formula	space group	case	theory	specific surface energy [J/m^2]
Sr3Y3Ti2Re	C2/m	(20-1) surface	ML-r2SCAN	0.52
tetragonal As$_{3}$PtTm$_{4}$	I4/mmm	(101) surface	ML-r2SCAN	1.13
rhombohedral Fe$_{2}$Hf$_{3}$O$_{8}$	R$\bar{3}$m	(0001) surface	ML-r2SCAN	0.51
triclinic GeO$_{48}$Sb$_{8}$Ta$_{8}$Ti$_{7}$	P1	(011) surface	ML-r2SCAN	0.91